Learned estimates of DFT results for materials that may not exist (not first-principles results)

Compound & Symmetry & System & Theory & Ionisation energy [eV] \\
\hline
NaAg3Ge2O6 & P6322 & (0001) surface & ML-DFT (r2SCAN) & 3.9 \\